Rough figures, taken from calculations and perturbed at random.

For the junction between In₀.₇₅Al₀.₂₅P and In₀.₅Al₀.₅As, strained to InP (001), we find the approximate HSE06 + spin-orbit coupling conduction band offset (second layer relative to the first layer) to be about 0.15 eV.
Q: What is the approximate r2SCAN meta-GGA minimum segregation energy for rhodium in palladium at 900 K? A: about -0.36 eV.
In this work, the change in the band offsets of In₀.₅Al₀.₅As relative to In₀.₅Ga₀.₅As for P_As at the In₀.₅Al₀.₅As/In₀.₅Ga₀.₅As(001) interface (2D concentration of 1.44×10¹⁴ atoms per cm²) at the approximate r2SCAN meta-GGA level is about 0.0 eV.
Modelling AlGaN₂ (101̄0) with an YPb₃ overlayer (remark: this method failed its lab check) with approximate r2SCAN with HSE06 band edges, one finds that the electron barrier height is about 2.02 eV.
System: N on O's site next to Zn on Ga's site in β-Ga2O3 (C2/m) (remark: N_O–Zn_Ga(+1) is lower with its parts further apart; N_O–Zn_Ga(+1) has rearranged away from the named sites; the host may rearrange around N_O–Zn_Ga(+1)); functional: approximate HSE06 hybrid DFT; trap level Et − Ev (+1/+2): about 1.8 eV.
Note on the selenium interstitial at site 1 (4 Ti and 5 Si neighbours) in an amorphous Ti₀.₅₀Si₀.₅₀ contact layer on silicon (sample 14): impurity segregation energy from the bulk with approximate r2SCAN (VASP, relaxed) is about -0.5 eV.
Question: For Hf on Si's site next to N on O's site in alpha-quartz SiO2 (P3221), what is the lowest energy found at a separation of 3.62 Å relative to the nearest-neighbor pair (charge state -1) in approximate r2SCAN meta-GGA? Answer: -1.1 eV.
